Estimated by a model fitted to DFT

Ccce AuSn4(001) on R-3m As(0001); ML-estimated r2SCAN+rVV10; interfacial work of separation: 0.5 J m⁻²
rhombohedral CsGeI3 (11-20)/tetragonal GeO2 (100) interface; ML-estimated r2SCAN+rVV10; interfacial work of separation: 0.3 J m⁻²
rhombohedral GeSb2Te4 (0001)/cubic InAs (111)A interface; ML-estimated r2SCAN+rVV10; interfacial work of separation: 0.37 J m⁻²
Y (0001)/Pd2Si (10−11) (Fe2P type) interface; ML-estimated r2SCAN+rVV10 (remark: this method has passed no lab check, and failed one on pairs that react); interfacial work of separation: 3.31 J m⁻²